These calculated values have been blurred a little, so none is exact

Formula & Case & Functional & Binding energy of the complex for EF at midgap (> 0 is attractive) [eV] \\
\hline
cubic calcium fluoride & complex of a vacant fluorine site and sodium at the calcium position & approximate hybrid DFT (HSE06) & 0.94 \\
m-hafnia & complex of a hydrogen interstitial defect and tungsten at the hafnium position & approximate hybrid DFT (HSE06) & -0.31 \\